Estimated by a model fitted to DFT

surrogate HSE06 predicts that Be on Hf's site next to Lu on Hf's site in m-HfO2 has a binding energy of the complex formed via Be_Hf(+1) + Lu_Hf(-1) → Be_Hf–Lu_Hf(0) of 1.1 eV.

surrogate HSE06 predicts that S in place of one Si atom next to an extra, interstitial O atom in SiGe, ordered as zinc blende (the real alloy is random) has a binding energy (positive if they attract) (S_Si(+1) + O_i(0) → S_Si–O_i(+1)) of 0.33 eV.

ML-HSE06 gives a complex of the Cr_i defect and a vacancy on the Si sublattice at nearest-neighbour separation in diamond cubic Si (Fd-3m) a binding energy of the neutral pair of 2.87 eV.

ML-HSE06 predicts that a nearest-neighbor pair of a Nb_Zn substitution and fluorine in place of one oxygen atom in wurtzite ZnO (P63mc) has a defect-pair binding energy for F_O(+1) + Nb_Zn(+1) → F_O–Nb_Zn(+2) of -0.64 eV.

ML-HSE06 gives the Sc_Si substitutional defect directly beside an interstitial O atom in β-Si3N4 a Fermi-level-dependent binding energy at mid-gap of -0.06 eV.

estimated HSE06 gives a Nb atom occupying a Ga site beside In at a Ga site in wurtzite GaN a binding energy (positive if they attract) (In_Ga(0) + Nb_Ga(+2) → In_Ga–Nb_Ga(+2)) of 0.09 eV.

surrogate HSE06 gives a complex of a Li interstitial and an O atom at an interstitial site in θ-Al2O3 (C2/m) a binding energy (attraction positive) for Li_i(+1) + O_i(-2) → Li_i–O_i(-1) of 1.75 eV.

ML-estimated HSE06 predicts that the Na_Hf-V_Hf pair in hafnon, HfSiO4 has a charge-neutral pair binding energy of 1.76 eV.

ML-HSE06 predicts that Pt substituting for Si beside Pd on the C site in zinc-blende SiC has a binding energy (positive if they attract) (Pd_C(+1) + Pt_Si(0) → Pd_C–Pt_Si(+1)) of 2.18 eV.

estimated HSE06 predicts that substitutional Ge on the Zn site paired with the Sc_Zn substitutional defect at nearest-neighbour distance in sphalerite ZnTe has a binding energy (positive if they attract) (Ge_Zn(0) + Sc_Zn(-1) → Ge_Zn–Sc_Zn(-1)) of 0.17 eV.

ML-predicted HSE06 gives Be on In's site next to interstitial H in bixbyite In2O3 (Ia-3) a binding energy (Fermi level at the host's own trapped hole's level) of -0.09 eV.

ML-HSE06 gives substitutional Cd on the In site immediately neighbouring a single Na interstitial in zinc-blende InP a binding energy for all-neutral constituents of 1.78 eV.

ML-predicted HSE06 predicts that the C_Hf-W_Hf complex in HfZrO4 (Pc) (an ordered alloy) has a complex binding energy, C_Hf(+1) + W_Hf(+2) → C_Hf–W_Hf(+3) of 0.66 eV.

ML-predicted HSE06 gives the nearest-neighbour configuration of an extra Na atom between lattice sites and an extra Cu atom between lattice sites in rhombohedral LaAlO3 a binding energy (positive if they attract) (Cu_i(+2) + Na_i(+1) → Cu_i–Na_i(+3)) of -0.14 eV.

ML-predicted HSE06 gives the Sb_Si-F_i complex in α-quartz SiO2 a binding energy when E_F lies at mid-gap of 2.09 eV.

ML-estimated HSE06 gives a single Ti atom replacing Zr next to N substituting for O in zircon, ZrSiO4 a reaction energy gain for N_O(-1) + Ti_Zr(-1) → N_O–Ti_Zr(-2) of -0.38 eV.

surrogate HSE06 predicts that the Ba_B-Zr_B pair in cubic BN has a charge-neutral pair binding energy of 3.94 eV.

ML-HSE06 gives a nearest-neighbor pair of an extra, interstitial Co atom and a C interstitial in rutile SnO2 a pair binding energy at total charge +1 of 1.05 eV.

surrogate HSE06 predicts that Sc on Ga's site next to interstitial Ni in beta-Ga2O3 has a pair binding energy at total charge +2 of 0.05 eV.

surrogate HSE06 predicts that the Sn_Ga substitutional defect immediately neighbouring Li at an interstitial site in zinc-blende GaAs (F-43m) has a reaction energy gain for Sn_Ga(+1) + Li_i(+1) → Sn_Ga–Li_i(+2) of -0.32 eV.

ML-estimated HSE06 predicts that an extra F atom between lattice sites with P on the C sublattice as its nearest neighbour in cubic diamond (C) has a stabilization energy of the pair in P_C(+1) + F_i(-1) → P_C–F_i(0) of 0.97 eV.

ML-estimated HSE06 predicts that the first-neighbour pair formed by the N interstitial and an interstitial H atom in fluorite CeO2 has a binding energy of the pair in charge state +4 of 0.1 eV.

ML-predicted HSE06 predicts that S on N's site next to Y on Al's site in wurtzite AlN has a binding energy (attraction positive) for S_N(0) + Y_Al(0) + e⁻ → S_N–Y_Al(-1) of 0.17 eV.

surrogate HSE06 predicts that Sn on In's site next to interstitial Ni in In0.5Ga0.5As, with In and Ga in alternate (001) planes (the real alloy is mostly random) has a pair binding energy for a Fermi level at mid-gap of 0.06 eV.

estimated HSE06 predicts that B on Zn's site next to Nb on Ga's site in crystalline InGaZnO4, with Ga and Zn ordered in rows has a binding energy (positive if they attract) (B_Zn(+1) + Nb_Ga(+2) → B_Zn–Nb_Ga(+3)) of -0.27 eV.

surrogate HSE06 predicts that Ba at a Zr site next to La in place of one Zr atom in baddeleyite (ZrO2) has a pair binding energy (Ba_Zr(+1) + La_Zr(0) → Ba_Zr–La_Zr(+1)) of 0.44 eV.

ML-estimated HSE06 hybrid DFT gives a calcium-on-copper substitution adjacent to vanadium at an interstitial site in cuprite cuprous oxide an association energy for Ca(Cu)^• + vanadium(i)^• ⇌ (Ca(Cu)–vanadium(i))^•• (energy released on pairing) of -0.13 eV.

estimated HSE06 gives an empty Ti lattice site immediately neighbouring the La_Ti substitutional defect in rutile (TiO2) a binding energy (Fermi level at the host's own trapped hole's level) of 0.19 eV.

ML-predicted HSE06 hybrid DFT predicts that a N vacancy complexed with a vanadium interstitial in Si2N2O (Cmc2_1, orthorhombic) has a binding energy (positive if they attract) (Fermi level at the conduction band's bottom) of 1.75 eV.

estimated HSE06 predicts that a nearest-neighbor pair of Re on the Mo site and Na replacing a Mo atom in 2H-MoS2 (P63/mmc) has a binding energy of the -1 complex of 1.12 eV.

ML-HSE06 gives In on the Ge site paired with O substituting for Ge in alpha-quartz GeO2 (P3121) a binding energy (positive if they attract) (In_Ge(0) + O_Ge(+2) → In_Ge–O_Ge(+2)) of 1.29 eV.